Source of all values: a machine-learned model estimating the named method's output, not calculations or measurements. Some random noise has been added.

For the pair binding strength (energy by which the neutral pair lies below its separate neutral constituents) of a single Ta atom replacing Ga next to an extra Hf atom between lattice sites in GaSb (F-43m), ML-HSE06 yields 1.6 eV.
Entry for a pair of adjacent defects in litharge-type SnO comprising one P atom in place of a host O atom and interstitial vanadium: ML-HSE06 pair dissociation energy (energy needed to split the neutral pair into isolated neutral defects) = about 1.2 eV.
The neutral-pair binding energy (positive when the pair is more stable than its separate neutral parts) that ML-HSE06 assigns to the first-neighbour pair formed by the Ru_Sn substitutional defect and Ti on the Sn sublattice in rutile SnO2 is 0.5 eV.
Checked the ML-HSE06 binding energy (cost of moving the two defects far apart, all species neutral) for N at a site normally held by As with a single Ru interstitial as its nearest neighbour in zinc-blende AlAs and got about 1.27 eV.
